Within ML-r²SCAN+U+rVV10, Cr2SbSe6ICl12 (P-1) (remark: without LO-TO splitting) is found to have a maximum zone-center phonon frequency (no LO-TO splitting) of 389 1/cm.